Estimates, from a fitted model

For each compound: ML-estimated ΔH_f [eV/atom]; ML-estimated Debye temperature θ_D [kelvin]
PPd$_{2}$ = -0.52 199
YbIn4Pd2Rh = -0.67 228
Co$_{9.12}$Mo$_{3.88}$ = -0.03 494
Ba$_{4}$PbI$_{6}$O$_{21}$ = -1.27 213
Sb$_{3.4}$As$_{0.6}$ = -0.03 209
GeI5 (space group C2/c) = -0.24 105
In$_{2}$Mo$_{3}$S$_{12}$ = -0.52 197
CoSe$_{3}$ = -0.34 328
Rb2GdO5 = -1.88 239
BeGa$_{2}$O$_{4}$ = -2.52 670
Sr$_{3}$Zn$_{2}$S$_{5}$ = -1.85 305
NaCaSb = -0.91 267
Lu2W3S12 = -0.94 180
Zr$_{0.6}$Ti$_{0.4}$N$_{0.96}$ = -1.87 644
InClO = -1.70 242
Mg(PO$_{3}$)$_{2}$ = -2.73 616
LaZr$_{2}$ (space group No. 139) = -0.04 199
K$_{4}$Rb$_{6}$CdP$_{4}$ = -0.42 172
La$_{2}$In$_{17}$ = -0.29 167
K2Ti2Ga8SeO20 = -2.26 469
NaZn$_{2}$ = -0.06 258
Si0.9Al0.1O2 = -3.15 622
Eu2Ge2S5 = -1.37 249
Co$_{2}$NiAl = -0.31 460